Estimates, from a fitted model

For each compound: ML-estimated E_g [eV]; ML-estimated Debye temperature Θ_D [kelvin]
O₂Cr₂C₃ 1.63, 490
K₂Co₂B₁₂O₂₁ 3.61, 570
orthorhombic Hf₀.₈₃Sn₀.₉₂Sb₀.₀₈Te₄ (Cmc2₁) 0.49, 160
Rb₀.₆₁K₀.₃₉V₃O₈ 2.08, 370
La₂ReO₅ 1.11, 370
Ba₂NiSeO₆ 3.24, 350
K₂GeHgSe₄ 2.27, 160
Ga₁.₀₁Sb₀.₉₉Se₀.₁₅ 0.68, 260
orthorhombic KLu₇Se₁₁ (Cmce) 1.83, 200
Sr₃Ni₂(ClO₂)₂ 1.91, 320
Sn₀.₅₃Ge₀.₄₇Se 0.95, 190
BeCu1.8Ag0.2GeTe4 0.85, 240
cubic Rb₃GdI₆ (Fm-3m) 3.45, 110
Zn3In2Te6 1.63, 190
CaB₅.₆O₀.₄ 1.14, 870
Cd₂PCl 2.07, 190
I-42d Cu0.65Ga0.615Ge0.375S1.3Al0.7 1.71, 340
Eu0.04V0.96O2 0.72, 560
orthorhombic MnNi₃S₆ (Cmmm) 0.45, 360
Cd₃Bi₂(SCl₄)₂ 3.14, 170
Sr₃Co₂Cl₁.₄Br₀.₆O₅ 1.90, 320
VBiSr₁.₅Ba₀.₅O₆ 2.78, 290
YHS 2.66, 450
Nb6Sb3PO25 3.57, 450
SbSeCl 1.96, 170
CsHoZnO₃ 4.47, 300
Rb₂VAgS₃.₆O₀.₄ 1.77, 180
Ge₂Os 0.38, 380
CsMg0.16W1.84O6 3.38, 290
Sc₄Se₃S₄ 1.40, 320
LaYTe₂.₉₈Sn₀.₀₂ 0.74, 200
CuBiSeCl₂ 1.19, 190